At the ML-r2SCAN level, ordered Sn0.25Ge0.25Si0.5 in I-42d shows an elastic shear modulus of 52 GPa.
At the ML-r2SCAN level, RhAl6 in Cmmm shows an elastic shear modulus of 50 GPa.
At the ML-r2SCAN level, RuZnSr2O6 in R-3m shows an elastic shear modulus of 46.2 GPa.
At the ML-r²SCAN+rVV10 level, SrMgGa3CoSb2Au2 in P4/nmm shows an elastic shear modulus of 30.3 GPa.
According to ML-PBEsol, ordered Ba1.5Sr0.5Ni9B in Cm has an elastic shear modulus of 42.6 GPa.
According to ML-r2SCAN, KMoO6I in P2_1/c has an elastic shear modulus of 19.3 GPa.
According to ML-r2SCAN, Ti3AlMg2S8 in Cm has an elastic shear modulus of 31.8 GPa.
According to ML-r2SCAN, YZn3Sc4 in Pmm2 has an elastic shear modulus of 33.8 GPa.